Surrogate-model predictions

4H-silicon carbide, As-Cu pair (As_Si–Cu_i); estimated hybrid DFT (HSE06); binding energy (positive if they attract) (As_Si(+1) + Cu_i(-1) → As_Si–Cu_i(0)) 0.69 eV
monoclinic HfO2 (space group P21/c), As on Hf's site next to S on O's site; ML-hybrid DFT (HSE06) (remark: shallow levels aren't counted); transition level above valence band (+1/-1) 3.48 eV